# A fitted model's guesses for materials that may not exist (not simulated directly)

* Ba₂PdF₆(111) with a V₃S(110) overlayer: ML-r2SCAN+rVV10 with HSE06 band edges (remark: this method failed a lab check) n-SBH 1.17 eV
* IrGe in P6₃/mmc, Ir–Ge antisite pair, charge: 0: ML-r²SCAN energy required to interchange two atoms on nearby lattice sites 2.57 eV